These calculated values have been blurred a little, so none is exact

We ran approximate HSE06 on the Be_Ga–v_Ga center in β-gallium(III) oxide (remark: Be_Ga–v_Ga(+1) can rearrange into a lower defect; a lower state of Be_Ga–v_Ga(+1) may be missing; Be_Ga–v_Ga(0) can rearrange into a lower defect; Be_Ga–v_Ga can rearrange into a lower defect) and found that its transition level above valence band (+1/0) is 1.33 eV.
We ran approximate HSE06 on the P_C–P_C center in carbon [Fd3̄m, No. 227] (remark: P_C–P_C(0) has rearranged away from the named sites; the host may rearrange around P_C–P_C(0); P_C–P_C(-1) has rearranged away from the named sites; the host may rearrange around P_C–P_C(-1)) and found that its transition level above valence band (0/-1) is 3.92 eV.
When the F_O–Si_Ga center in IGZO [P2/m, No. 10] (an ordered alloy) is calculated with approximate HSE06, the binding energy (positive if they attract) (F_O(+1) + Si_Ga(+1) → F_O–Si_Ga(+2)) is -0.35 eV.
We ran approximate HSE06 on the K_Sn–N_O center in alpha-stannous oxide and found that its binding energy (positive if they attract) (Fermi level at the conduction band's bottom) is -0.83 eV.
We ran approximate HSE06 on the Al_Hf–Lu_Hf center in monoclinic hafnia [P2₁/c, No. 14] (remark: the host may rearrange around Al_Hf–Lu_Hf(+1); a lower state of Al_Hf–Lu_Hf(+1) may be missing; the host may rearrange around Al_Hf(+1)) and found that its binding energy (positive if they attract) (Al_Hf(+1) + Lu_Hf(0) → Al_Hf–Lu_Hf(+1)) is 1.85 eV.
We ran approximate HSE06 on F on O's site next to O on N's site in Si2N2O [Cmc21] and found that its transition level above valence band (0/-2) is 5.32 eV.
When Ga on Al's site next to Li on Al's site in wurtzite AlN [P63mc] is calculated with approximate HSE06, the transition level above valence band (+1/0) is 0.57 eV.
When S migration by the interstitial mechanism in GaSb [F-43m] (zinc-blende, charge 0) is calculated with approximate r2SCAN (remark: The final single points moved r2SCAN's barrier by -0.23 eV, so it depends on the k-points, or on which electronic state a run finds), the migration barrier (in all three dimensions) is 0.74 eV.
We ran approximate HSE06 on the v_O–Hᵢ center in magnesia [Fm3̄m, No. 225] (remark: the atom fills the vacancy) and found that its transition level above valence band (+3/+1) is 0.5 eV.
We ran approximate HSE06 on the Al_Zr–W_Hf center in HZO [Pc, No. 7] (an ordered alloy) and found that its binding energy (positive if they attract) (Al_Zr(-1) + W_Hf(0) → Al_Zr–W_Hf(-1)) is 0.26 eV.
When gold interstitial migration in fluorite-type calcium fluoride [Fm3̄m, No. 225] (q = +1) is calculated with approximate HSE06, the migration barrier (in all three dimensions) is 1.26 eV.
When bromine interstitial migration in zircon-type hafnium orthosilicate [I4₁/amd, No. 141] (q = -1) is calculated with approximate HSE06 (remark: In r2SCAN a form with the displaced host atom further from the guest, or the host further rearranged, lies up to 1.1 eV below the lowest compact form), the migration barrier (along [0 0 1]) is 0.41 eV.
When the Mg_Sc–v_Sc center in cubic scandia is calculated with approximate HSE06 (remark: Mg_Sc–v_Sc(+1) can rearrange into a lower defect; the host may rearrange around Mg_Sc–v_Sc(+1)), the transition level above valence band (+1/0) is 0.4 eV.
When the F_O–Hᵢ center in tetragonal STO is calculated with approximate HSE06 (remark: sensitive to the host's soft mode; the perfect host can distort, which the reference lacks), the binding energy (positive if they attract) (F_O(+1) + H_i(+1) → F_O–H_i(+2)) is -0.58 eV.
When the Li_Be–v_O center in wurtzite beryllia is calculated with approximate HSE06 (remark: Li_Be–v_O(-3) is lower with its parts further apart), the binding energy (positive if they attract) (Li_Be(-1) + v_O(-2) → Li_Be–v_O(-3)) is -0.72 eV.
When F on O's site next to interstitial H in ZrSiO4 [I41/amd] is calculated with approximate HSE06, the binding energy (positive if they attract) (F_O(+1) + H_i(-1) → F_O–H_i(0)) is 1.2 eV.
We ran approximate HSE06 on the Cu_Ga–In_Ga center in zinc-blende gallium(III) arsenide and found that its transition level above valence band (-1/-2) is 0.33 eV.
When the As_Si–C_Si center in alpha-quartz silicon dioxide [P3₂21, No. 154] is calculated with approximate HSE06 (remark: the host may rearrange around As_Si–C_Si(-1)), the transition level above valence band (+1/-1) is 3.92 eV.
When the Nb_Mo–Hᵢ center in 2H-molybdenum disulphide is calculated with approximate HSE06, the binding energy (positive if they attract) (Nb_Mo(-1) + H_i(+1) → Nb_Mo–H_i(0)) is 0.78 eV.
We ran approximate HSE06 on C on O's site next to Ta on Zr's site in monoclinic ZrO2 [P21/c] and found that its transition level above valence band (+5/-1) is 2.98 eV.
When the F_O defect in A-lanthana is calculated with approximate HSE06, the transition level above valence band (+1/-1) is 5.3 eV.
When Sb on Si's site next to interstitial F in diamond cubic Si [Fd-3m] is calculated with approximate HSE06, the binding energy (positive if they attract) (Sb_Si(+1) + F_i(-1) → Sb_Si–F_i(0)) is 0.7 eV.
We ran approximate r2SCAN on v_O-mediated S_O diffusion in corundum aluminum oxide [R3̄c, No. 167] (q = +2) and found that its migration barrier (in all three dimensions) is 3.27 eV.
We ran approximate HSE06 on the O_P defect in zinc-blende indium(III) phosphide [F4̄3m, No. 216] (remark: at or just beyond a band edge in HSE06) and found that its transition level above valence band (0/-1) is 1.54 eV.